Machine-learning estimates, not calculations

At the ML-predicted HSE06 level, a nearest-neighbor pair of interstitial H and interstitial C in monoclinic HfO2 (remark: shallow levels aren't counted) shows a distance of the +1/-1 level below the conduction band of 2.57 eV. According to surrogate HSE06, Si on Ga's site next to interstitial Mn in wurtzite GaN in P63mc (remark: shallow levels aren't counted) has a distance of the +3/+2 level below the conduction band of 2.18 eV. At the ML-r2SCAN level, W in interstitial configuration carrying total charge +1 in 4H-SiC shows an activation energy for migration of 2.44 eV. At the ML-predicted HSE06 level, Be on the In site next to substitutional Ta on the In sublattice in bixbyite In2O3 in Ia-3 (remark: shallow levels aren't counted) shows a thermodynamic charge transition level (+2/+1) from the valence band of 0.5 eV. At the estimated HSE06 level, the first-neighbour pair formed by S substituting for O and the Ni_i defect in α-Al2O3 shows an energy lowering upon pairing, S_O(0) + Ni_i(-1) → S_O–Ni_i(-1) of 0.62 eV.